Properties predicted by machine learning for materials that may not exist

Crystal, Symmetry, Case, Theory, Remark, Result
RbKSiTe3, P-1, Si on K's site, "an ML model of the study of a defect (r²SCAN, against HSE06's band edges)", further charges may be stable, "defect formation energy for a midgap Fermi level, minimized over the allowed atomic chemical potentials 1.5 eV"
cubic Sc2TiS4, Fd-3m, H in an interstitial position, "an ML model of the study of a defect (r²SCAN+rVV10, against HSE06's band edges)", further charges may be stable, "defect formation energy for a midgap Fermi level, minimized over the allowed atomic chemical potentials 1.5 eV"
tetragonal CsDyS4, P4/nbm, "H in an interstitial position, in the growth limit that most favours this defect", ML-r²SCAN+rVV10 with HSE06 band edges, further charges may be stable, formation energy with the Fermi level at midgap 1.3 eV
monoclinic Cd3Se2S, Cc, B in an interstitial position, "an ML model of the study of a defect (r²SCAN+rVV10, against HSE06's band edges)", further charges may be stable, "defect formation energy for a midgap Fermi level, minimized over the allowed atomic chemical potentials 2.9 eV"
Al6Ge5, R-3c, "Bi on Ge's site, in the growth that favours it most", ML-r²SCAN with HSE06 band edges, further charges may be stable, formation energy with the Fermi level at midgap 1.1 eV
orthorhombic CuZr2O5, Cmmm, "vacant O site, in the growth limit that most favours this defect", ML-r²SCAN with HSE06 band edges, further charges may be stable, formation energy with the Fermi level at midgap 1.4 eV
Hg2Ga2Se3S, C2, "Ga on Hg's site, in the growth that favours it most", ML-r²SCAN with HSE06 band edges, further charges may be stable, formation energy with the Fermi level at midgap 0.1 eV
Ag3GaS2, I4132, "Ag vacancy, in the growth that favours it most", ML-r²SCAN with HSE06 band edges, further charges may be stable, formation energy with the Fermi level at midgap 0.1 eV
monoclinic Zn2MgWO6, P21/c, "vacant Mg site, in the growth limit that most favours this defect", ML-r²SCAN with HSE06 band edges, further charges may be stable, formation energy with the Fermi level at midgap 2.0 eV
B4C, Cm, Mn on B's site, "an ML model of the study of a defect (r²SCAN, against HSE06's band edges)", further charges may be stable, "defect formation energy for a midgap Fermi level, minimized over the allowed atomic chemical potentials 2.6 eV"
Sc2W3O12, Pbcn, "Nb on W's site, in the growth that favours it most", ML-r²SCAN with HSE06 band edges, further charges may be stable, formation energy with the Fermi level at midgap 1.7 eV
orthorhombic BaTi2O5, Cmce, "O-site N, in the growth limit that most favours this defect", ML-r²SCAN with HSE06 band edges, further charges may be stable, formation energy with the Fermi level at midgap 2.0 eV
orthorhombic Ru2Ge3, Pbcn, "Ge-site In, in the growth limit that most favours this defect", ML-r²SCAN with HSE06 band edges, further charges may be stable, formation energy with the Fermi level at midgap 0.3 eV
monoclinic ZrO2, P21/c, "Zr-site In, in the growth limit that most favours this defect", ML-r²SCAN with HSE06 band edges, further charges may be stable, formation energy with the Fermi level at midgap 0.3 eV
trigonal SiC, P3m1, "Si-site Al, in the growth limit that most favours this defect", ML-r²SCAN with HSE06 band edges, further charges may be stable, formation energy with the Fermi level at midgap 0.7 eV
TiP, F-43m, Sn on P's site, "an ML model of the study of a defect (r²SCAN, against HSE06's band edges)", further charges may be stable, "defect formation energy for a midgap Fermi level, minimized over the allowed atomic chemical potentials 1.6 eV"